ML-HSE06 predicts that Cs2SnTe2Se [C2/m] has an electronic permittivity of 4.30.
ML-HSE06 gives Sm2Mn3Bi2Sb2S12 [C2/c] (remark: 4f levels left out) a predicted band gap of 1.96 eV.
ML-HSE06 predicts that the (010) surface of BiNi2VO6 [Cmcm] (from the bulk band edges) has an ionization energy of 7.19 eV.
ML-r2SCAN with HSE06 band edges predicts that NbSn2 on Si(111) (remark: this method failed a lab check) has an electron barrier of 0.51 eV.